Q: What does ML-HSE06 give for orthorhombic AgBiMg<sub>2</sub>Te<sub>4</sub> (Aea2, no. 41)?
A: The reflectance R (hν < E<sub>g</sub>) is 0.230.

Task: estimate the ML-r²SCAN and r²SCAN+rVV10 result for monoclinic Ag<sub>2</sub>AuCsS<sub>2</sub> (C2/m, no. 12).
Answer: reflectance R (hν < E<sub>g</sub>) 0.148

Q: What does ML-r²SCAN and PBEsol+U give for monoclinic Cr<sub>2</sub>Mn<sub>3</sub>O<sub>4</sub>S<sub>2</sub> (C2/m, no. 12)?
A: The reflectance R (hν < E<sub>g</sub>) is 0.229.

Task: estimate the ML-HSE06 result for tetragonal Fe<sub>2</sub>O<sub>12</sub>SbTa<sub>3</sub> (P-4, no. 81).
Answer: reflectance R (hν < E<sub>g</sub>) 0.149

Task: estimate the ML-HSE06 result for tetragonal AsH<sub>2</sub>KO<sub>4</sub> (I-42m, no. 121).
Answer: reflectance R (hν < E<sub>g</sub>) 0.0453

Q: What does ML-r2SCAN give for orthorhombic Al<sub>2</sub>BaF<sub>2</sub>O<sub>8</sub>P<sub>2</sub> (P2<sub>1</sub>2<sub>1</sub>2<sub>1</sub>, no. 19)?
A: The reflectance R (hν < E<sub>g</sub>) is 0.0548.

Q: What does ML-HSE06 give for rhombohedral NaTe<sub>2</sub>Y (R-3m, no. 166)?
A: The reflectance R (hν < E<sub>g</sub>) is 0.185.

Q: What does ML-r²SCAN and HSE06 give for Sm2Ti2O7 (Fd-3m)?
A: The reflectance R (hν < E<sub>g</sub>) is 0.145.

Task: estimate the ML-HSE06 result for trigonal CrO<sub>6</sub>SrTe (P-31c, no. 163).
Answer: reflectance R (hν < E<sub>g</sub>) 0.098

Task: estimate the ML-HSE06 result for orthorhombic ISbTe (Pnma, no. 62).
Answer: reflectance R (hν < E<sub>g</sub>) 0.285

Q: What does ML-r2SCAN give for LiTaSeS (P63mc)?
A: The reflectance R (hν < E<sub>g</sub>) is 0.297.

Task: estimate the ML-HSE06 result for monoclinic O<sub>8</sub>Sr<sub>2</sub>Ti<sub>3</sub> (C2/m, no. 12).
Answer: reflectance R (hν < E<sub>g</sub>) 0.112

Q: What does ML-HSE06 give for orthorhombic O<sub>4</sub>Rb<sub>3</sub>Ta (Imm2, no. 44)?
A: The reflectance R (hν < E<sub>g</sub>) is 0.0506.

Task: estimate the ML-HSE06 result for CuMgO₂ (R3̄m).
Answer: reflectance R (hν < E<sub>g</sub>) 0.123

Q: What does ML-HSE06 give for monoclinic Al<sub>2</sub>Na<sub>2</sub>P<sub>2</sub>S<sub>9</sub> (Cm, no. 8)?
A: The reflectance R (hν < E<sub>g</sub>) is 0.102.

Task: estimate the ML-HSE06 result for monoclinic F<sub>7</sub>HfNa<sub>3</sub> (Cm, no. 8).
Answer: reflectance R (hν < E<sub>g</sub>) 0.0277